Estimates, from a fitted model

ML-estimated enthalpy of formation [eV per atom]
MgPt is -0.8
samarium pyrogermanate is -2.9
BaNi is -0.05
La4Pt11 is -0.8
Pr5Ge3N9 is -1.1
La2I17 is -0.73
orthorhombic Ba2Nd2Sc4O11 (Pmna, #53) is -3.7
Sr2Sc3In2Bi3O14 is -2.5
iridium(III) iodide is -0.22
Ba3Ce2Al2Ga3 is -0.50
K3Sb11 is -0.21
Y4Lu6S15 is -2.3
Rb3NbSe4 is -1.3
Nb7As3 is -0.57
Te2GeH4O10 is -1.2
Te8Al6Ni2S3 is -0.68